Machine-learning estimates, not calculations

We ran surrogate r2SCAN+rVV10 on tetragonal WB(001) deposited on body-centered cubic Na(100) and found that its interface separation energy is 1.38 J/m^2.

We ran surrogate r2SCAN+rVV10 on anti-ThCr2Si2-type Gd2BiO2(001) deposited on hexagonal Ta4AlC3(0001) and found that its interface separation energy is 3.14 J/m^2.

When anosovite-type Ta3N5(110) deposited on monoclinic LaNbO4(010) is calculated with surrogate r2SCAN+rVV10, the interface separation energy is 1.26 J/m^2.

We ran surrogate r2SCAN+rVV10 on ReO3-type ScF3(110) deposited on tetragonal AgAlSe2(110) and found that its interface separation energy is 0.9 J/m^2.

When CoAl(110) in contact with C40-structured NbSi2(0001) is calculated with surrogate r2SCAN+rVV10 (remark: this method has passed no lab check, and failed one on pairs that react), the work of interfacial separation per unit area is 4.06 J/m^2.

When cubic NbC(100) deposited on B2 PrHg(110) is calculated with surrogate r2SCAN+rVV10, the interface separation energy is 1.94 J/m^2.

When Pmmm KAuO2(010) on P-3m1 Ba3MgNb2O9(10-12) is calculated with surrogate r2SCAN+rVV10, the interface separation energy is 0.36 J/m^2.

We ran surrogate r2SCAN+rVV10 on Cmcm VB(001) on Cmcm TiSi2(001) and found that its interface separation energy is 4.16 J/m^2.

When Rh(111) in contact with ZrO2(110) (polar orthorhombic hafnia type) is calculated with surrogate r2SCAN+rVV10 (remark: this method failed a lab check: a work of adhesion's change between two substrates), the work of interfacial separation per unit area is 1.81 J/m^2.

We ran surrogate r2SCAN+rVV10 on Na(110) in contact with orthorhombic perovskite-structured LaGaO3(120) (remark: this method failed a lab check: a work of adhesion's change between two substrates) and found that its work of interfacial separation per unit area is 0.92 J/m^2.

We ran surrogate r2SCAN+rVV10 on P-3m1 SrMg2Bi2(10-11) on Cmcm CsCuO(010) and found that its interface separation energy is 0.52 J/m^2.

We ran surrogate r2SCAN+rVV10 on Ni(001) in contact with Li-terminated γ-LiAlO2-structured LiAlO2(101) (remark: this method failed a lab check: a work of adhesion's change between two substrates) and found that its work of interfacial separation per unit area is 0.96 J/m^2.